Ni2Cl2Pt5 (space group C2/m)
functional: ML-r2SCAN
Fermi-level density of states: 0.587 per eV per atom